Estimated by a model fitted to DFT

formula; space group; system; functional; remark; result
Hf0.5Zr0.5O2 in hafnia's polar orthorhombic form, with Hf and Zr in alternate (001) planes; -; Sr occupying one Zr site with Ca at a site normally held by Zr as its nearest neighbour; ML-estimated HSE06; shallow levels aren't counted; transition level above valence band (0/-2) 1.32 eV
alpha-quartz GeO2; P3121; nearest-neighbour pair of the Ga-on-O substitution and the F_O substitutional defect; ML-estimated HSE06; shallow levels aren't counted; 0/-2 charge-state transition energy above the VBM 4.82 eV
α-Al2O3; -; zinc at an aluminum site beside lithium substituting for aluminum; ML-estimated HSE06; shallow levels aren't counted; location of ε(-1/-2) above the valence band edge 1.65 eV
wurtzite BeO; -; extra N atom between lattice sites directly beside the C interstitial; ML-HSE06; shallow levels aren't counted; +3/+1 ionization level above the VBM 1.9 eV
baddeleyite (ZrO2); -; Fe_i defect and a single F interstitial on neighbouring sites; ML-predicted HSE06; shallow levels aren't counted; ε(+3/+2) referenced to the valence band edge 0.66 eV
2H-AlN; -; first-neighbour pair formed by substitutional Mn on the Al site and the Ga_Al substitutional defect; ML-HSE06; shallow levels aren't counted; 0/-1 thermodynamic level (from VBM) 2.35 eV
polar orthorhombic HfO2; -; complex of substitutional nitrogen on the oxygen sublattice and an extra, interstitial manganese atom; estimated HSE06; shallow levels aren't counted; transition level above valence band (+2/+1) 2.7 eV
bixbyite Y2O3; -; Al_Y-La_Y pair; surrogate HSE06; shallow levels aren't counted; +1/0 level, VBM-referenced 0.89 eV
4H-SiC; P63mc; substitutional Te on the Si site and the S-on-Si substitution side by side; estimated HSE06; shallow levels aren't counted; E(+4/+3) − E_VBM 0.72 eV
c-BN; -; Si on B's site next to interstitial Cu; ML-HSE06; shallow levels aren't counted; position of the +3/+2 level above the VBM 0.37 eV
tetragonal SrTiO3; I4/mcm; F_O-N_O complex; estimated HSE06; shallow levels aren't counted; ε(+3/0) above the valence band maximum 1.56 eV
wurtzite GaN; P63mc; one N atom in place of a host Ga atom adjacent to Be occupying one Ga site; ML-HSE06; shallow levels aren't counted; transition level above valence band (+1/0) 1.37 eV
zinc-blende BAs; -; one Ta atom in place of a host B atom with a single H interstitial as its nearest neighbour; surrogate HSE06; shallow levels aren't counted; transition level above valence band (0/-1) 1.82 eV
β-Ga2O3; -; nearest-neighbour pair of Sc substituting for Ga and the Ni interstitial; ML-predicted HSE06; shallow levels aren't counted; transition level above valence band (+1/0) 3.22 eV
rutile SnO2; -; Br_O-Cu_Sn complex; ML-HSE06; shallow levels aren't counted; -1/-2 level relative to the VBM 1.97 eV
fluorite CeO2; -; complex of antimony in place of one cerium atom and silicon on the oxygen site; surrogate HSE06; shallow levels aren't counted; E(-1/-3) − E_VBM 3.4 eV
rock-salt MgO; -; arsenic atom occupying an oxygen site next to titanium on the magnesium site; ML-predicted HSE06; shallow levels aren't counted; ε(+1/0) referenced to the valence band edge 4.03 eV
crystalline InGaZnO4, with Ga and Zn ordered in rows; -; nearest-neighbour configuration of Sc substituting for Ga and Li at a site normally held by In; ML-estimated HSE06; shallow levels aren't counted; thermodynamic -1/-2 level above the valence band 1.1 eV
2H-WSe2; -; 1NN complex of the W monovacancy with a single Ga atom replacing W; ML-estimated HSE06; shallow levels aren't counted; -2/-3 charge-state transition energy above the VBM 0.95 eV
diamond cubic Si; Fd-3m; single Ge atom replacing Si in the first coordination shell of a vacancy left by a missing Si atom; ML-estimated HSE06; shallow levels aren't counted; 0/-1 level, VBM-referenced 0.71 eV
ZnTe; F-43m; complex of a F_Te substitution and a nickel interstitial; surrogate HSE06; shallow levels aren't counted; +2/+1 level relative to the VBM 0.11 eV
hexagonal La2O3; -; Zr on the La sublattice as a nearest neighbour of interstitial H; estimated HSE06; shallow levels aren't counted; 0/-1 level relative to the VBM 4.97 eV
zinc-blende ZnSe; F-43m; nearest-neighbour pair of La on the Zn sublattice and the Se interstitial; ML-HSE06; shallow levels aren't counted; +1/0 level, VBM-referenced 2.37 eV
alpha-SnO; P4/nmm; Sc in place of one Sn atom next to Ti replacing a Sn atom; ML-predicted HSE06; shallow levels aren't counted; energy of the +1/-1 transition above the valence band top 0.28 eV
zinc-blende GaAs; F-43m; nearest-neighbour configuration of the N-on-As substitution and a single C interstitial; ML-HSE06; shallow levels aren't counted; +1/0 level relative to the VBM 0.26 eV
wurtzite ZnO; P63mc; vacancy of Zn next to interstitial Mn; ML-estimated HSE06; shallow levels aren't counted; ε(+3/+2) above the valence band maximum 0.42 eV
anatase (TiO2); -; Mg_Ti-Mn_Ti complex; estimated HSE06; shallow levels aren't counted; transition level above valence band (0/-1) 1.2 eV
quartz (SiO2); P3221; Sb_Si substitution paired with selenium on the oxygen site; ML-estimated HSE06; shallow levels aren't counted; +3/+2 ionization level above the VBM 0.1 eV
zircon-type HfSiO4; -; Mg_Si-Nb_Hf complex; ML-HSE06; shallow levels aren't counted; transition level for 0/-1 relative to the VBM 1.18 eV
beta-Si3N4; -; Zr_Si-O_i pair; estimated HSE06; shallow levels aren't counted; E(0/-2) − E_VBM 2.33 eV
cubic CaF2; -; interstitial Be next to interstitial Mn; ML-estimated HSE06; shallow levels aren't counted; 0/-1 level, VBM-referenced 8.39 eV
bixbyite In2O3; Ia-3; nearest-neighbour configuration of Al substituting for In and Cr at an interstitial site; surrogate HSE06; shallow levels aren't counted; transition level above valence band (+3/+2) 1.42 eV